Machine-learning estimates, not calculations

SrSn(010)/ZnTe(111)B
functional: surrogate r2SCAN+rVV10
remark: this method failed a lab check: work of separation
work of separation W_sep: 0.9 J/m^2

NbAs2(001)/ScB2(10-11)
functional: surrogate r2SCAN+rVV10
work of separation W_sep: 3.05 J/m^2

BaAg5(10-10)/MgO(100)
functional: surrogate r2SCAN+rVV10
remark: this method failed a lab check: work of separation
work of separation W_sep: 0.62 J/m^2

Pd3Sn(100)/CrB4(101)
functional: surrogate r2SCAN+rVV10
work of separation W_sep: 3.8 J/m^2

NiSi(001)/TiH2(112)
functional: surrogate r2SCAN+rVV10
work of separation W_sep: 2.39 J/m^2

VFeSb(100)/CsAu(110)
functional: surrogate r2SCAN+rVV10
work of separation W_sep: 1.17 J/m^2

P63/mmc Hf2S(10-12) on P-3m1 ZrSe2(0001)
functional: surrogate r2SCAN+rVV10
remark: this method failed a lab check: work of separation
work of separation W_sep: 1.95 J/m^2

YOF(0001)/SrZnO2(001)
functional: surrogate r2SCAN+rVV10
work of separation W_sep: 1.51 J/m^2